Formula  Functional  Remark  Formation energy per atom (E_form) [eV per atom]
amorphous Na75Si15W7Mg3 oxide  ML-r2SCAN+rVV10  a learned potential made the glass  -2.30
amorphous tungsten silicon oxynitride (Si/(W+Si) = 0.34, N/(N+O) = 0.06)  ML-r2SCAN+rVV10  a learned potential made the glass  -2.34
amorphous Co57Ni29Ta14  ML-r2SCAN  a learned potential made the glass  0.04
amorphous Sn76Co24 oxide  ML-r2SCAN+rVV10  a learned potential made the glass  -1.74
amorphous In₀.₄₁La₀.₄₁Hf₀.₁₈O₁.₅₉  ML-r2SCAN+rVV10  a learned potential made the glass  -2.98
amorphous Pt50Si33Li17 oxide  ML-r2SCAN+rVV10  a learned potential made the glass  -2.03
amorphous zirconium silicon aluminum oxynitride (Si/(Zr+Si+Al) = 0.33, Al/(Zr+Si+Al) = 0.28, N/(N+O) = 0.26)  ML-r2SCAN+rVV10  a learned potential made the glass  -2.75
amorphous Fe₀.₅Co₀.₃₇B₀.₀₆P₀.₀₇  ML-r2SCAN  a learned potential made the glass  0.00
amorphous La₀.₀₆C₀.₉₄ (ρ = 3.450 g/cm³)  ML-r2SCAN+rVV10  a learned potential made the glass  0.55
amorphous Fe61W20La19 oxide  ML-r2SCAN+rVV10  a learned potential made the glass  -2.48
amorphous hafnium scandium oxynitride (Sc/(Hf+Sc) = 0.22, N/(N+O) = 0.5)  ML-r2SCAN+rVV10  a learned potential made the glass  -2.72
amorphous Si62Sc32Ta6 oxynitride with 34% N  ML-r2SCAN+rVV10  a learned potential made the glass  -2.54
amorphous Fe₀.₆₇Nb₀.₁₅B₀.₁₈  ML-r2SCAN  a learned potential made the glass  0.04
amorphous Te85N12Nb3 oxide  ML-r2SCAN+rVV10  a learned potential made the glass  -1.15
amorphous boron aluminum silicon oxynitride (Al/(B+Al+Si) = 0.21, Si/(B+Al+Si) = 0.18, N/(N+O) = 0.11)  ML-r2SCAN+rVV10  a learned potential made the glass  -2.51
amorphous Ca68Ta32  ML-r2SCAN  a learned potential made the glass  0.28
amorphous silicon-hydrogen (63 at.% Si and 37 at.% H, ρ = 2.182 g/cm³)  ML-r2SCAN+rVV10  a learned potential made the glass  0.23
amorphous Ni₀.₄₂Cu₀.₂₂B₀.₃₆  ML-r2SCAN  a learned potential made the glass  -0.06
amorphous Bi₀.₈₃Ta₀.₁₇O₁.₆₇  ML-r2SCAN+rVV10  a learned potential made the glass  -1.71
amorphous Si-N (37 at.% N, balance Si, ρ = 2.512 g/cm³)  ML-r2SCAN+rVV10  a learned potential made the glass  -0.54
amorphous La₀.₈₉Ir₀.₁₁  ML-r2SCAN  a learned potential made the glass  -0.17
amorphous Ta₀.₄₃Y₀.₃₉Ti₀.₁Al₀.₀₈O₁.₉₈  ML-r2SCAN+rVV10  a learned potential made the glass  -3.43
amorphous Sb48Se28Te14S10  ML-r2SCAN+rVV10  a learned potential made the glass  -0.09
amorphous Al64Hf23Ti13 oxide  ML-r2SCAN+rVV10  a learned potential made the glass  -3.36
amorphous In₀.₀₇Ge₀.₂Se₀.₇₃  ML-r2SCAN+rVV10  a learned potential made the glass  -0.19
amorphous Sb25Se71Te4  ML-r2SCAN+rVV10  a learned potential made the glass  -0.06
amorphous Ti55Nb45 oxide  ML-r2SCAN+rVV10  a learned potential made the glass  -3.08
amorphous Co₀.₃₃Ta₀.₃₂Fe₀.₁₅B₀.₂  ML-r2SCAN  a learned potential made the glass  -0.06
amorphous Zn₀.₄₄Hf₀.₃₈La₀.₁₈O₁.₄₇  ML-r2SCAN+rVV10  a learned potential made the glass  -2.95
amorphous Y₀.₀₇Si₀.₃₂B₀.₂₉N₀.₃₂ (ρ = 2.607 g/cm³)  ML-r2SCAN+rVV10  a learned potential made the glass  -0.60
amorphous Fe83Y17 oxide  ML-r2SCAN+rVV10  a learned potential made the glass  -2.39
amorphous Zr₀.₆₂Mo₀.₂₃Nb₀.₁₅  ML-r2SCAN  a learned potential made the glass  0.16